ML-r2SCAN meta-GGA predicts that Ag<sub>2</sub>NiO<sub>16</sub>Ta<sub>4</sub>Zr<sub>2</sub> (space group P2<sub>1</sub>, no. 4) (remark: without LO-TO splitting) has a top optical phonon of 897 cm-1.
ML-r2SCANh predicts that MgGa2Te4 (space group I-4) (remark: without LO-TO splitting) has a top optical phonon of 257 cm-1.
ML-r2SCAN meta-GGA gives Bi<sub>2</sub>Cu<sub>2</sub>Hf<sub>2</sub>O<sub>10</sub>Sr (space group C2/c, no. 15) (remark: without LO-TO splitting) a top optical phonon of 727 cm-1.
ML-r2SCAN meta-GGA predicts that Ba3(AsO4)2 (space group P-3) (remark: without LO-TO splitting) has a top optical phonon of 859 cm-1.
ML-r2SCAN meta-GGA gives Mn4Fe9Ge14 (space group Cm) (remark: without LO-TO splitting) a top optical phonon of 318 cm-1.
ML-r2SCAN meta-GGA predicts that BaCu<sub>4</sub>O<sub>17</sub>P<sub>4</sub>Ti (space group P42<sub>1</sub>2, no. 90) (remark: without LO-TO splitting) has a top optical phonon of 1168 cm-1.
ML-r2SCAN meta-GGA gives Hg<sub>3</sub>O<sub>12</sub>SrTi<sub>4</sub> (space group R-3, no. 148) (remark: without LO-TO splitting) a top optical phonon of 741 cm-1.
ML-r2SCAN meta-GGA gives O<sub>6</sub>Te<sub>2</sub>Ti (space group P2<sub>1</sub>/c, no. 14) (remark: without LO-TO splitting) a top optical phonon of 853 cm-1.
ML-r2SCAN+rVV10 predicts that KOSb<sub>3</sub>Sr<sub>4</sub> (space group I4/mcm, no. 140) (remark: without LO-TO splitting) has a top optical phonon of 333 cm-1.
ML-r2SCAN meta-GGA predicts that La2WN4 (space group Fddd) (remark: without LO-TO splitting) has a top optical phonon of 901 cm-1.
ML-r2SCAN meta-GGA gives Bi<sub>2</sub>O<sub>9</sub>Sc<sub>4</sub> (space group P2<sub>1</sub>/c, no. 14) (remark: without LO-TO splitting) a top optical phonon of 722 cm-1.
ML-r2SCAN meta-GGA predicts that Ba<sub>6</sub>Cl<sub>2</sub>O<sub>12</sub>Os<sub>2</sub>Pt (space group P-3m1, no. 164) (remark: without LO-TO splitting) has a top optical phonon of 814 cm-1.
ML-r2SCAN meta-GGA gives O<sub>6</sub>RhSrTe (space group P-31c, no. 163) (remark: without LO-TO splitting) a top optical phonon of 693 cm-1.
ML-HSE06 hybrid DFT gives HfIn<sub>4</sub>NiO<sub>12</sub>Sc<sub>2</sub> (space group Pm, no. 6) (remark: without LO-TO splitting) a top optical phonon of 699 cm-1.
ML-r2SCAN meta-GGA gives AgInO<sub>8</sub>W<sub>2</sub> (space group P2/c, no. 13) (remark: without LO-TO splitting) a top optical phonon of 924 cm-1.
ML-r2SCAN+rVV10 gives Cs2P2S6 (space group Immm) (remark: without LO-TO splitting) a top optical phonon of 669 cm-1.
ML-r2SCAN+rVV10 predicts that Al2SbP (space group I-42d) (remark: without LO-TO splitting) has a top optical phonon of 428 cm-1.
ML-r2SCAN meta-GGA gives ZnSnO3 (space group C2/c) (remark: without LO-TO splitting) a top optical phonon of 703 cm-1.
ML-r2SCAN meta-GGA predicts that NaO<sub>6</sub>RuSr<sub>3</sub> (space group R-3c, no. 167) (remark: without LO-TO splitting) has a top optical phonon of 646 cm-1.
ML-r2SCAN meta-GGA gives isokite (CaFMgO<sub>4</sub>P) (remark: without LO-TO splitting) a top optical phonon of 1065 cm-1.
ML-r2SCAN+U predicts that GdLaO<sub>6</sub>Tb<sub>2</sub> (space group Pnma, no. 62) (remark: without LO-TO splitting) has a top optical phonon of 634 cm-1.
ML-r2SCAN meta-GGA predicts that Al<sub>2</sub>O<sub>5</sub>Zn<sub>2</sub> (space group P-4m2, no. 115) (remark: without LO-TO splitting) has a top optical phonon of 794 cm-1.
ML-HSE06 hybrid DFT predicts that Hf<sub>2</sub>O<sub>6</sub>Th (space group C2/m, no. 12) (remark: without LO-TO splitting) has a top optical phonon of 734 cm-1.
ML-r2SCAN+U predicts that FeS<sub>4</sub>V (space group P-1, no. 2) (remark: without LO-TO splitting) has a top optical phonon of 479 cm-1.